* Ta$_{2}$Zn$_{3}$Al [P6$_{3}$/mmc]: ML-r2SCAN bulk modulus 168 GPa
* CoFe$_{3}$In$_{3}$HfO$_{12}$ [P2$_{1}$]: ML-r2SCAN+U+rVV10 bulk modulus 191 GPa
* CuZn$_{3}$ [P6$_{3}$/mmc]: ML-r2SCAN bulk modulus 116 GPa
* Mn$_{3}$GeO$_{8}$ [Pnnm]: ML-r2SCAN bulk modulus 245 GPa
* C10H6N2O6Re2 [P21/m]: ML-r2SCAN+rVV10 bulk modulus 17 GPa
* CrTi3Te6 [C2/m]: ML-r2SCAN bulk modulus 43 GPa
* BaSc2Sb2O [P4/mmm]: ML-r2SCAN+rVV10 bulk modulus 65 GPa
* PtCu$_{24}$Al$_{7}$ [Imm2]: ML-PBEsol bulk modulus 161 GPa
* Sc$_{7}$Ti$_{3}$Ga$_{6}$Fe$_{2}$Pd$_{14}$ [R3]: ML-r2SCAN bulk modulus 137 GPa
* Y$_{5}$MgGe$_{4}$ [P3m1]: ML-r2SCAN bulk modulus 68 GPa
* InAgRh$_{2}$ [Pmmn]: ML-PBEsol bulk modulus 171 GPa
* Sc$_{3}$Mg$_{2}$Al$_{7}$ [Pnn2]: ML-r2SCAN bulk modulus 77 GPa
* Al$_{2}$In$_{2}$CuHgTe$_{8}$ [P3m1]: ML-r2SCAN+rVV10 bulk modulus 36 GPa
* Sc6BaSe8 [Fm-3m]: ML-r2SCAN bulk modulus 69 GPa
* Y2CuZrO6 [P21/c]: ML-r2SCAN bulk modulus 158 GPa
* LaRhPtAs2 [P4/nmm]: ML-r2SCAN bulk modulus 140 GPa